{"formula": "Be2MnCu3Ge4", "sg": "P63mc, No. 186", "xc": "ML-DFT-r2SCAN", "G-modulus [GPa]": 43}